formula	space group	method	remark	estimated band gap [eV]
NbV2Se3	P4/mmm	ML-DFT (r2SCAN)	-	0.0
cubic Y8CrNi8Bi7	F-43m	ML-DFT (r2SCAN)	-	0.0
orthorhombic HgPb3S2I3Br	Cmmm	ML-r2SCAN+rVV10	-	1.8
Cs2LiSnBr5	Cmc21	ML-r2SCAN+rVV10	-	2.7
MgSO4	P1	ML-r2SCAN+U	-	6.2
cubic MgTiRhGa	F-43m	ML-DFT (r2SCAN)	-	0.7
monoclinic K3NaMg6Sn2O12	C2/m	ML-r2SCAN+rVV10	-	4.2
trigonal LuSnTaO6	P312	ML-DFT-PBEsol	-	3.2
orthorhombic Sr3Ti2O6	Imm2	ML-DFT (r2SCAN)	-	0.0
orthorhombic Ti6Cr5Si	Immm	ML-DFT (r2SCAN)	-	0.0
tetragonal Ac2H3	P4_2/mcm	ML-DFT (r2SCAN)	-	0.0
orthorhombic ZrO(CO3)	Pnma	ML-r2SCAN+rVV10	-	4.2
orthorhombic Pr4InBiS	Cmcm	ML-r2SCAN+rVV10	4f levels left out	0.0
monoclinic H18C28N2O5	Pm	ML-r2SCAN+rVV10	-	1.4
orthorhombic HfIrGe	Pnma	ML-DFT (r2SCAN)	-	0.0
rhombohedral NiGe3Te3	R3m	ML-r2SCAN+rVV10	-	0.0